{"compound": "amorphous Ge18Ga8Se67Al7", "method": "ML-r2SCAN+rVV10", "remark": "a learned potential made the glass", "density [g/cm³]": 4.21}
{"compound": "melt-quenched amorphous Ga₁₄Sb₃₉Se₄₇ (at.%)", "method": "ML-r2SCAN+rVV10", "remark": "a learned potential made the glass", "density [g/cm³]": 5.31}
{"compound": "melt-quenched amorphous (SiO₂)₀.₇₈₈(B₂O₃)₀.₀₉₇(Al₂O₃)₀.₀₈₅(P₂O₅)₀.₀₃", "method": "ML-r2SCAN+rVV10", "remark": "a learned potential made the glass", "density [g/cm³]": 2.21}
{"compound": "melt-quenched amorphous (ZnO)₀.₈₄₄(B₂O₃)₀.₁₅₆", "method": "ML-r2SCAN+rVV10", "remark": "a learned potential made the glass", "density [g/cm³]": 4.66}
{"compound": "melt-quenched amorphous (Bi₂O₃)₀.₃₇₉(CaO)₀.₆₂₁", "method": "ML-r2SCAN+rVV10", "remark": "a learned potential made the glass", "density [g/cm³]": 6.28}
{"compound": "amorphous Al63W19Co18 oxide", "method": "ML-r2SCAN+rVV10", "remark": "a learned potential made the glass", "density [g/cm³]": 4.54}
{"compound": "amorphous Si81Hf12B7 oxynitride with 18% N", "method": "ML-r2SCAN+rVV10", "remark": "a learned potential made the glass", "density [g/cm³]": 3.12}
{"compound": "melt-quenched amorphous (WO₃)₀.₆₉₃(P₂O₅)₀.₁₁₇(ZrO₂)₀.₁₅₆(SiO₂)₀.₀₃₄", "method": "ML-r2SCAN+rVV10", "remark": "a learned potential made the glass", "density [g/cm³]": 4.72}